Cs2TlLi2I5 (P-1) by ML-r2SCAN => estimated least direct gap 3.78 eV
YMgCa4In2 (P4/mmm) by ML-r2SCAN => interband ε2 (1.5 eV) 19.6
TiMoRh (C2/m) by ML-r2SCAN => reflectance (450 nm) 59.3 %
LaZnSb3 (I-4m2) by ML-r2SCAN => reflectance (633 nm) 49.7 %
orthorhombic Au2TiAl (Pmmn) by ML-r2SCAN => Young's modulus 101 GPa
tetragonal HfErAu4 (P4/mmm) by ML-r2SCAN (remark: 4f moments left out) => net magnetic moment 0.000 μB/atom
cubic Y2C3 (I-43d) by ML-r2SCAN => reflectance (550 nm) 56.6 %
HfAlC (C2/m) by ML-r2SCAN => interband ε2 (1 eV) 18.0